# Values estimated by a neural network for possibly hypothetical materials (not simulated directly)

We ran ML-r²SCAN + spin-orbit coupling on Na8Y2Fe5CoO16 (C2/c) and found that its r2SCAN gap with the coupling is 1.36 eV.
We ran ML-r²SCAN + spin-orbit coupling on La3B2Ga3O12 (Pm) and found that its r2SCAN gap with the coupling is 4.37 eV.
We ran ML-r²SCAN + spin-orbit coupling on Cs2PbZn2Te4 (C2/m) and found that its r2SCAN gap with the coupling is 1.08 eV.
When Na3ScW2N6 (I-4m2) is calculated with ML-r²SCAN + spin-orbit coupling, the r2SCAN gap with the coupling is 1.62 eV.